GaAs–Al₀.₂₅Ga₀.₇₅As₀.₉₃₇₅Sb₀.₀₆₂₅ heterointerface (substrate: Al₀.₆₈₇₅Ga₀.₃₁₂₅P(001)) by ML-HSE06 with spin–orbit coupling (remark: this method failed a lab check) => CBM of Al₀.₂₅Ga₀.₇₅As₀.₉₃₇₅Sb₀.₀₆₂₅ relative to GaAs -0.04 eV
In₀.₃₇₅Ga₀.₆₂₅As–ZnSe₀.₈₇₅Te₀.₁₂₅ heterointerface (substrate: InP(001)) by ML-HSE06 with spin–orbit coupling (remark: this method failed a lab check) => CBM of ZnSe₀.₈₇₅Te₀.₁₂₅ relative to In₀.₃₇₅Ga₀.₆₂₅As 0.61 eV